Machine-learning estimates, not calculations

formula; theory; remark; result
cubic PbSe(111)/rhombohedral ZnTiO3(0001); ML-estimated r2SCAN+rVV10; -; interface separation energy 0.61 J/m2
cubic YPd3(100)/cubic ZrMo2(100); ML-estimated r2SCAN+rVV10; -; interface separation energy 4.27 J/m2
P4/mmm MnIr(110) on Pnma NaMgF3(101); ML-estimated r2SCAN+rVV10; this method failed a lab check: work of separation; interface separation energy 0.85 J/m2
monoclinic ZrTe3(001)/rhombohedral MoB2(10-14); ML-estimated r2SCAN+rVV10; -; interface separation energy 1.13 J/m2
orthorhombic PtGe2(101)/cubic Si(110); ML-estimated r2SCAN+rVV10; this method failed a lab check: work of separation; interface separation energy 2.35 J/m2
Ag(001)–TaN(10−11) (ε-TaN structure) interface; ML-estimated r2SCAN+rVV10; this method has passed no lab check, and failed one on pairs that react; work of interfacial separation per unit area 2.02 J/m2
Fm-3m Co2FeAl(110) on Im-3m Fe(100); ML-estimated r2SCAN+rVV10; -; interface separation energy 4.44 J/m2
hexagonal Tc(10-11)/tetragonal CuAlS2(101); ML-estimated r2SCAN+rVV10; this method failed a lab check: work of separation; interface separation energy 2.3 J/m2
P-62m Pd2Ge(11-21) on Fm-3m Cu(100); ML-estimated r2SCAN+rVV10; -; interface separation energy 3 J/m2
cubic Ag2O(100)/rhombohedral AlF3(10-14); ML-estimated r2SCAN+rVV10; -; interface separation energy 0.88 J/m2
fcc Pt(110)/rock-salt KH(110); ML-estimated r2SCAN+rVV10; this method failed a lab check: work of separation; interface separation energy 2.14 J/m2
tetragonal CuInS2(110)/cubic AlAs(110); ML-estimated r2SCAN+rVV10; -; interface separation energy 1.63 J/m2
Hf(0001)–HfSi2(111) (C49 structure) interface; ML-estimated r2SCAN+rVV10; this method has passed no lab check, and failed one on pairs that react; work of interfacial separation per unit area 4.14 J/m2
I41md NbP(001) on Fddd Sc2Te3(001); ML-estimated r2SCAN+rVV10; this method failed a lab check: work of separation; interface separation energy 1.86 J/m2
P4/mmm TiAl(110) on Pm-3m YPd3(100); ML-estimated r2SCAN+rVV10; -; interface separation energy 4.87 J/m2
chalcopyrite MgGeP2(100)/orthorhombic SrCO3(001); ML-estimated r2SCAN+rVV10; -; interface separation energy 0.24 J/m2